crystal, symmetry, case, theory, remark, E(0/1−) - E_VBM [eV]
hexagonal Ti2Zr3Th3O16, P-62c, vanadium atom occupying a Zr lattice site, ML-r2SCAN with HSE06 band edges, further charges may be stable, 2.97
AlP, P42/mnm, Mg on Al's site, ML-r2SCAN with HSE06 band edges, further charges may be stable, 0.35
orthorhombic Sb2S3, Pnma, point defect Sn_Sb, ML-HSE06, further charges may be stable, 0.46
triclinic SnAg4Ga4Te3S10, P-1, point defect V_Ag, ML-HSE06, further charges may be stable, 0.14
tetragonal SnSr2O4, I4/mmm, point defect Fe_Sn, ML-HSE06, further charges may be stable, 1.35
BaBeRh4O8, Pna21, Rh on Be's site, ML-HSE06, further charges may be stable, 2.09
monoclinic IrP2, P21/c, point defect C_P, ML-HSE06, further charges may be stable, 0.08
rhombohedral In5Lu5Te8Se2, R3m, point defect Ti_In, ML-HSE06, further charges may be stable, 0.54
orthorhombic CsSbTeO6, Imma, point defect V_O, ML-DD-RSH-CAM, further charges may be stable, 3.99
monoclinic CdCu2SiTeSe3, Cm, point defect Al_Si, ML-r2SCAN with HSE06 band edges, further charges may be stable, 0.05
monoclinic YOF, P21/c, point defect Fe_O, ML-HSE06, further charges may be stable, 4.52
Ag2CdSiSe2S2, C2, Bi on Si's site, ML-r2SCAN with HSE06 band edges, further charges may be stable, 1.05
hexagonal BaZnBO3F, P-6, point defect Si_B, ML-r2SCAN with HSE06 band edges, further charges may be stable, 3.86
triclinic Ge5Si11, P1, point defect Pd_Ge, ML-r2SCAN with HSE06 band edges, further charges may be stable, 0.63
orthorhombic Cu4Si4Sb3PS4, Pmm2, point defect V_Si, ML-r2SCAN with HSE06 band edges, further charges may be stable, 0.14
monoclinic HoSbO8Se2, P21/c, point defect Sb_i, ML-r2SCAN with HSE06 band edges, further charges may be stable; 4f levels left out, 3.00
hexagonal Li2O2, P-62m, point defect N_O, ML-HSE06, further charges may be stable, 3.05
monoclinic Al2GaN3, Cm, point defect Mg_Ga, ML-r2SCAN with HSE06 band edges, further charges may be stable, 0.89
monoclinic BP3N6, C2, point defect V_N, ML-DD-RSH-CAM, further charges may be stable, 3.63
orthorhombic Zn3MgO4, Pmn21, point defect Na_Zn, ML-r2SCAN with HSE06 band edges, further charges may be stable, 0.85
GaAlO3, R32, Mg on Al's site, ML-r2SCAN with HSE06 band edges, further charges may be stable, 1.25
orthorhombic Zn4Te3Se, Pmn21, point defect Se_i, ML-r2SCAN+rVV10 with HSE06 band edges, further charges may be stable, 1.60
monoclinic WAlO4, C2/m, point defect N_O, ML-r2SCAN with HSE06 band edges, further charges may be stable, 1.48
Mg2V2O7, P-1, interstitial H, ML-DD-RSH-CAM, further charges may be stable, 4.31
orthorhombic GaScN2, Pmc21, point defect N_i, ML-HSE06, further charges may be stable, 1.95
NaIn5Se8, P-42m, Na vacancy, ML-r2SCAN+rVV10 with HSE06 band edges, further charges may be stable, 0.48
triclinic K2GeSe3, P-1, point defect Sb_Se, ML-HSE06, further charges may be stable, 1.57
cation-ordered wurtzite WZn3N4, -, point defect Al_N, ML-HSE06, further charges may be stable, 2.64
rhombohedral FeZn4Se5, R3m, point defect Se_Fe, ML-HSE06, further charges may be stable, 1.28
Ag3SbSe4, Pmn21, Ga on Sb's site, ML-HSE06, further charges may be stable, 0.20
tetragonal Sn2HgMgAs4, I-4, point defect Li_Mg, ML-DD-RSH-CAM, further charges may be stable, 0.00
orthorhombic CuZnO2, Cmc21, point defect N_O, ML-r2SCAN with HSE06 band edges, further charges may be stable, 1.52